About these data: all values are estimated by a machine-learned model of the named method and are neither calculated nor measured. Some random noise has been added.

For the best-site segregation energy for the TaSi2 (CrSi2 type)/SiGe(110) interface with substitutional Se (remark: an idealized interface), the ML-DFT (r2SCAN) value is -1.8 eV.
Q: What is the ML-DFT (r2SCAN) segregation energy (energy change on moving the dopant from inside the semiconductor to its most stable interface site) for an interstitial Fe atom at the Si(100) face beneath a layer of Hf5Ge3 (remark: an idealized interface)? A: -2.6 eV.
ML-DFT (r2SCAN) minimum segregation energy (interface minus semiconductor interior, at the most favourable site) for the VRh3 (relaxed from COD 1523066)/SiGe(100) heterointerface hosting a single Pt interstitial (remark: an idealized interface): about -2.18 eV.
When an interface between a-La2O3 and Si(100) containing a single N interstitial (remark: an idealized interface; a learned potential made the glass) is treated with ML-DFT (r2SCAN), the interface segregation energy (lowest-energy interface site minus semiconductor bulk site) is about -1.43 eV.
For silicon-site sodium next to germanium-site selenium in zinc-blende SiGe (modeled as an ordered alloy), ML-hybrid DFT (HSE06) gives the association energy for neutral defects (energy released on pairing) as 3.07 eV.
Density functional theory with ML-DFT (r2SCAN) puts the relaxed film-substrate work of separation for the Ag(111)/Pd2Si(11-21) interface after the addition of 8.5 atoms of Cl per square nanometre (remark: not checked against measurements) at 0.7 J/m^2.
For the separation energy per unit area (after relaxation, impurity kept on the side that minimizes the energy) for CuAu(101) on C54-structured TiSi2(111) with Mg at a dose of 7.4e14 cm^-2 between them (remark: not checked against measurements), the ML-DFT (r2SCAN) value is 1.6 J/m^2.
Note that the ML-r2SCAN+rVV10 relaxed film-substrate work of separation for a layer of TiN(001) on a substrate of V2C(110) with H at a coverage of 1/4 ML sandwiched between them (remark: this method has passed no lab check, and failed one on pairs that react) is 2.26 J/m^2.
The segregation energy (minimum dopant energy over interface sites minus its energy within the semiconductor) obtained with ML-DFT (r2SCAN) for Hf5Si3 on Ge(100) with substitutional Si on the Ge site at the interface (remark: an idealized interface) is about 0.0 eV.
Q: What is the ML-hybrid DFT (HSE06) pair binding energy for the nearest-neighbour pair of an extra Hf atom on the monolayer and an extra Ru atom on the monolayer in 1L MoTe2 (remark: all defects neutral)? A: 2.36 eV.
Entry for Se at a site normally held by Si placed at the Rh2Si-on-Si(111) interface (remark: an idealized interface): ML-DFT (r2SCAN) segregation energy = about -2.2 eV.
